Approximate values from a learned model (not simulated directly).

* film of NiSi3P4(100) (I-42m) on BeSe(100) (F-43m), coincidence cell 2: ML-r²SCAN+rVV10 with HSE06 band edges valence-band offset (NiSi3P4 minus BeSe) 1.2 eV
* Y2In2GaSnRh6 in P-1: ML-DFT-r2SCAN G 56 GPa
* BaIn2O4 in Fd-3m: ML-DFT-r2SCAN B0 119 GPa
* Sr2OsH6 in Fm-3m: ML-DFT-r2SCAN hole effective mass mp* 14 mₑ
* Ba3Lu2Mg3As2O14 in R3m, (0001) surface: ML-DFT-r2SCAN adsorption energy E_ads of H at the r2SCAN level 0.3 eV
* F-terminated diamond(110) covered by HfPt3: ML-r²SCAN with HSE06 band edges (remark: this method failed a lab check) Schottky barrier to the conduction band 0.9 eV
* (110)-oriented Mg3TaNi4 surface in Cmmm: ML-DFT-r2SCAN work function 3.7 eV
* Yb2MnZnN in P4/mmm: ML-DFT-r2SCAN estimated energy band gap 0.0 eV
* CsKRu2Se6 in Pbcm: ML-r²SCAN, with HSE06's ε∞ εs 13
* Cs2LaYMo4O16 in P-1: ML-DFT-r2SCAN hole effective mass mp* 12 mₑ
* TiOTe in P2_13: ML-r²SCAN+U formation enthalpy -1.8 eV per atom
* (001)-oriented RbTaTeO6 surface in P4_122: ML-DFT-r2SCAN specific surface energy 1.1 J m⁻²
* GaSnTaO6 in P-31c, for T = 300 K: ML-DFT-r2SCAN kL (no isotope scattering) 10 W/(m K)
* amorphous silicon tantalum titanium oxide (Ta/(Si+Ta+Ti) = 0.28, Ti/(Si+Ta+Ti) = 0.13): ML-DFT-r2SCAN (remark: a learned potential made the glass) formation energy -2.9 eV per atom
* RbTlIn2S4 in P4/nbm, temperature: 300: ML-r²SCAN+rVV10 isotropic average of the lattice thermal conductivity tensor at room temperature without isotopic disorder (phonon Boltzmann equation, r2SCAN meta-GGA) 0.9 W/(m K)
* MgTeO4 in Cmcm, (111) surface: ML-r²SCAN+U+rVV10 ionisation energy 7.8 eV
* amorphous titanium zirconium oxide (Ti0.59Zr0.41O2): ML-r²SCAN+rVV10 (remark: a learned potential made the glass) Young's modulus 131 GPa
* ScW6O6 in P-31m: ML-DFT-r2SCAN estimated energy band gap 0.0 eV
* Ga27As26N in P1, Mg substituting for Ga (Mg_Ga): ML-DD-RSH-CAM (remark: further charges may be stable) charge-state transition level (−1/0) referenced to the VBM 0.0 eV
* Zr3Si4Se in Pmmn: ML-DFT-r2SCAN ωp 3.1 eV
* Pt3H5N9O3 in P2_1: ML-r²SCAN+rVV10 formation enthalpy -0.2 eV per atom
* MgCO3(10−14) with an Al(111) overlayer: ML-r²SCAN+rVV10 (remark: this method failed a lab check) ideal work of separation 0.3 J m⁻²
* Ge/InGaAs (25% In) heterojunction, pseudomorphic on Si0.125Ge0.875(110): ML-HSE06 + SOC (remark: this method failed a lab check) conduction-band offset (In0.25Ga0.75As minus Ge) -0.2 eV
* C4S6 in P2_1/c, Se substituting for C (Se_C): an ML model of the study of a defect (r²SCAN+rVV10, against HSE06's band edges) (remark: further charges may be stable) mid-gap defect formation energy in the most favourable chemical-potential limit 1.3 eV